Formula & Symmetry & Case & Theory & Result \\
\hline
(01$\bar{1}$5) rhombohedral Mo$_{2}$W surface & R$\bar{3}$m & - & ML-RPBE & ΔE_C (RPBE) 1.09 eV \\
(110) tetragonal FeSn$_{2}$Ge surface & P4$_{2}$/mnm & - & an ML model of the study of adsorption in HSE06 (starting from r2SCAN's structures) & adsorption energy E$_{ads}$ of H at the HSE06 level -0.25 eV \\
(10$\bar{1}$) monoclinic Fe$_{2}$Pd$_{5}$Au$_{2}$ surface & C2/m & - & ML-RPBE & CH$_{3}$ adsorption energy (RPBE) 0.89 eV \\
HfZrZn6SiSn & P-3m1 & (10-11) surface & an ML model of the study of adsorption in HSE06+D4 (starting from r2SCAN's structures) & adsorption energy E$_{ads}$ of NH$_{3}$ calculated using HSE06 with the D4 dispersion correction -1.23 eV \\
Ru2N & Cmcm & (001) surface & ML-RPBE & CO adsorption energy (RPBE) -1.56 eV \\
Mg2ZnAs2 & P3m1 & (11-20) surface & an ML model of the study of adsorption in HSE06+D4 (starting from r2SCAN's structures) & adsorption energy ΔE_S calculated with HSE06+D4 -0.72 eV \\
(100) orthorhombic BiNiSe surface & Pmn2$_{1}$ & - & ML-r2SCAN & energy of oxygen adsorption with the regularized-restored SCAN (r²SCAN) functional 1.43 eV \\
(0001) hexagonal Co$_{3}$Os surface & P$\bar{6}$m2 & - & ML-RPBE & ΔE_S (RPBE) -1.87 eV \\
Th9Si5 & P63/m & (11-23) surface & ML-r2SCAN & energy of hydrogen adsorption with the regularized-restored SCAN (r²SCAN) functional -1.10 eV \\
(0001) rhombohedral ZrRh$_{4}$Ga$_{3}$ surface & R$\bar{3}$m & - & ML-r2SCAN & energy of hydrogen adsorption with the regularized-restored SCAN (r²SCAN) functional -0.20 eV \\
(10$\bar{1}$4) rhombohedral MgHfZr$_{4}$N$_{6}$ surface & R$\bar{3}$m & - & an ML model of the study of adsorption in HSE06+D4 (starting from r2SCAN's structures) & adsorption energy E$_{ads}$ of CO calculated using HSE06 with the D4 dispersion correction -1.19 eV \\
(010) orthorhombic La$_{6}$GaCu$_{5}$ surface & Cmmm & - & an ML model of the study of adsorption in HSE06 (starting from r2SCAN's structures) & E$_{ads}$ of OH (HSE06) -1.96 eV \\
(131) monoclinic SrW$_{6}$C$_{8}$ surface & C2/m & - & an ML model of the study of adsorption in HSE06+D4 (starting from r2SCAN's structures) & adsorption energy ΔE_O calculated with HSE06+D4 -0.48 eV \\
(11$\bar{3}$) monoclinic LaAu$_{2}$Sb$_{3}$ surface & C2/m & - & an ML model of the study of adsorption in HSE06 (starting from r2SCAN's structures) & adsorption energy E$_{ads}$ of C at the HSE06 level 4.00 eV \\
PdPbF6 & R-3 & (01-12) surface & an ML model of the study of adsorption in HSE06+D4 (starting from r2SCAN's structures) & adsorption energy E$_{ads}$ of CO calculated using HSE06 with the D4 dispersion correction -0.53 eV \\
La2ScPd4Ga3 & P-4m2 & (114) surface & an ML model of the study of adsorption in HSE06+D4 (starting from r2SCAN's structures) & adsorption energy ΔE_H calculated with HSE06+D4 -0.79 eV \\